| Crystal | Space group | Case | Functional | Remark | Result |
|---|---|---|---|---|---|
| single-layer GeS contacted by NiAl(110) | - | - | ML-r²SCAN+rVV10 with HSE06 band edges | this method failed a lab check | n-SBH 1.15 eV |
| trigonal SrCa2GaSi4Sn4Ru4 | #156 | - | ML-r2SCAN | - | shear modulus G 41.6 GPa |
| chalcopyrite InCuTe2 | - | Tl_In defect | ML-DD-RSH-CAM | further charges may be stable | E(0/-1) - E_VBM 1.04 eV |
| rhombohedral LaSrAsSe | #160 | H_Se defect | ML-HSE06 | further charges may be stable | E(+1/0) - E_VBM 1.14 eV |
| trigonal Co2AlSi2(0001) contact on trigonal BaMg2As2(0001) | - | - | ML-r²SCAN+rVV10 with HSE06 band edges | this method failed a lab check | n-SBH 0.50 eV |
| a-Al0.14Ge0.51Te0.15Se0.2 | - | - | an ML model of a learned potential | - | mass density (ρ) 4.66 g/cc |
| tetragonal AlInAs2(100) [zincblende (110)]/wurtzite-derived Zn2PN3(100) interface | - | - | ML-r²SCAN+rVV10 with HSE06 band edges | - | VBM of AlInAs2 relative to Zn2PN3 1.44 eV |
| orthorhombic AsTiAuO6 | #33 | (1 0 0) surface | ML-r2SCAN | - | ionization energy 7.65 eV |
| monoclinic intermetallic V15Cr6Mo4Pd8 | #12 | - | ML-r2SCAN | - | ħω_p 2.17 eV |
| FeRh5As | P4/mmm | (112) surface | ML-r2SCAN | - | electron work function 4.89 eV |
| LaIr2In5 | Immm | (100) surface | ML-r2SCAN | - | γ_surf 0.98 J m-2 |
| monoclinic LaS2H2Cl | #8 | - | ML-DD-RSH-CAM with spin-orbit coupling | - | estimated band gap 4.94 eV |
| cubic Zr7C2N6 | #212 | (1 0 0) surface | ML-PBEsol | - | electron work function 3.06 eV |
| tetragonal silver gallium sulfide AgGaS2 | #122 | V_Ag defect | ML-r²SCAN with HSE06 band edges | further charges may be stable | E(0/-1) - E_VBM 0.11 eV |
| HfZr3CrO11 | Pmma | - | ML-G0W0 with spin-orbit coupling | - | estimated band gap 2.48 eV |
| triclinic Fe5MgP6O24 | #2 | - | ML-r²SCAN+U | - | ΔHf -2.24 eV per atom |
| monoclinic C10H10O12Zn2 | #14 | - | ML-r2SCAN | - | ε∞ (r2SCAN) 2.84 |
| film of cubic Cs2PtCl6(110) on RhN(110) (F-43m) | - | - | ML-r²SCAN+rVV10 | this method failed a lab check | W_sep 0.69 J m-2 |
| rhombohedral intermetallic SrCaCuAl | #160 | - | ML-r²SCAN+rVV10, from the Fermi surface | - | directionally averaged Drude plasma energy 3.89 eV |
| tetragonal MgGeN2 | #141 | Fe_Mg defect | ML-r²SCAN with HSE06 band edges | further charges may be stable | E(+1/0) - E_VBM 1.82 eV |
| hexagonal La2OTeF2 | #176 | - | ML-r2SCAN | - | B0 77 GPa |
| cubic thulium zirconium nitride Tm4Zr9N12 | #225 | - | ML-r2SCAN | - | ħω_p 4.86 eV |
| AgAuGaAlTe4 | I-4 | Au vacancy | ML-HSE06 | further charges may be stable | E(0/-1) - E_VBM 0.01 eV |
| NbSbF10 | P-1 | (01-4) surface, from the bulk band edges | ML-r²SCAN+rVV10 | - | ionization energy 11.01 eV |
| amorphous Al0.77C0.23 alloy (ρ = 2.618 g/cm³) | - | - | ML-r²SCAN+rVV10 | a learned potential made the glass | E_form 0.14 eV per atom |
| triclinic MoInO4Br | #2 | - | ML-HSE06 | - | estimated band gap 3.47 eV |
| film of tetragonal ThOS(001) on tetragonal YSi2(001) | - | - | ML-r²SCAN+rVV10 | this method failed a lab check | W_sep 0.87 J m-2 |
| amorphous Co0.47Fe0.35P0.18 alloy | - | - | ML-r2SCAN | a learned potential made the glass; the modulus is about 15% above a fully relaxed glass's | Young's modulus 159 GPa |
| Zn3ThZr2N6 | C2/m | (11-2) surface, from the bulk band edges | ML-r2SCAN | - | ionization energy 4.12 eV |
| InxGa1−xAs (x = 0.1875)/Al0.75Ga0.25As0.625P0.375 interface on a (001) GaAs substrate | - | - | ML-HSE06+SOC | this method failed a lab check | VBM of In0.1875Ga0.8125As relative to Al0.75Ga0.25As0.625P0.375 0.63 eV |
| film of Sr3Tc on amorphous Al2O3 | - | - | ML-r2SCAN | a learned potential made the glass; this method failed a lab check | effective work function 3.26 eV |
| film of crystalline NbAlN2 on amorphous ZrO2 | - | - | ML-r2SCAN | a learned potential made the glass | unrelaxed interfacial separation energy per unit area 3.12 J m-2 |